About these data: all values are estimated by a machine-learned model of the named method and are neither calculated nor measured. Some random noise has been added.

Next is Sn(100) on YF₃(001) (β-YF3 structure) with oxygen impurities at 1.0e15 cm⁻² where the two meet (remark: this method failed a lab check: a work of adhesion's change between two substrates), where surrogate r2SCAN+rVV10 puts the interfacial work of separation (both surfaces relaxed, impurity retained by the one that binds it more strongly) at 0.9 J m⁻².
The short answer is that the surrogate r2SCAN+rVV10 relaxed film-substrate work of separation for W(110) deposited over fluorine at a coverage of 0.92 ML on HfC(001) (rock salt structure) (remark: this method has passed no lab check, and failed one on pairs that react) is about 1.35 J m⁻².
The surrogate DFT (r2SCAN) number for the relaxed separation energy per unit area of In(101) bonded to Mo₂C(111) (ζ-Fe2N structure) with oxygen at an areal density of 10.2 nm^-2 in between (remark: not checked against measurements) is 1.30 J m⁻².
Within surrogate r2SCAN+rVV10, the work of separation after relaxation for an interface holding magnesium impurities at 1.2e15 cm⁻² between Rh(001) and SiO₂(0001) (quartz structure) (remark: this method failed a lab check: a work of adhesion's change between two substrates) comes to about 0.50 J m⁻².
For an overlayer of Pb(111) on AlF₃(011̄2) (rhombohedral trifluoride structure) with 1.11 ML of hydrogen at the buried interface (remark: not checked against measurements), the relaxed film-substrate work of separation at the surrogate DFT (r2SCAN) level of theory is 0.1 J m⁻².
When TiN(001) bonded to SiO₂(001) (α-cristobalite structure) with carbon at an areal density of 6.3 nm^-2 in between (remark: not checked against measurements) is treated with surrogate DFT (r2SCAN), the relaxed interfacial work of separation is about 0.36 J m⁻².
The surrogate r2SCAN+rVV10 result for the relaxed work of separation (cost per unit area of detaching the film, with the impurity on the more favourable face) of the Au(001)-on-W₂C(101) (ζ-Fe2N structure) interface carrying nitrogen at a coverage of 1/2 ML (remark: this method has passed no lab check, and failed one on pairs that react) is about 1.2 J m⁻².
Result for a film of Mo(110) on Si-ended CoSi(111) (FeSi structure) with 2.0e14 silicon atoms per square centimetre at the interface (remark: this method has passed no lab check, and failed one on pairs that react), surrogate r2SCAN+rVV10 level, separation energy per unit area (after relaxation, impurity kept on the side that minimizes the energy): 4.0 J m⁻².
Here the relaxed adhesion energy (work per area to split the interface, minimized over which surface keeps the impurity) for a layer of Co(0001) on a substrate of SiO₂(0001) (quartz structure) with a sheet density of 1.3e15 nitrogen atoms per cm² sandwiched between them (remark: this method failed a lab check: a work of adhesion's change between two substrates) is given by surrogate r2SCAN+rVV10 as 0.3 J m⁻².
Surrogate DFT (r2SCAN) | Rh(111) deposited over 4.4 oxygen atoms per square nanometre on PdCoO₂(011̄2) (delafossite structure) (remark: not checked against measurements) | work of adhesion (energy per area to part the interface into relaxed surfaces, leaving the impurity where the energy is lower) | about 1.1 J m⁻²
System: an overlayer of Rh(001) on HfO₂(001) (tetragonal zirconia structure) with a sheet density of 9.4e14 oxygen atoms per cm² at the buried interface (remark: not checked against measurements); functional: surrogate DFT (r2SCAN); relaxed work of separation (cost per unit area of detaching the film, with the impurity on the more favourable face): 0.5 J m⁻².
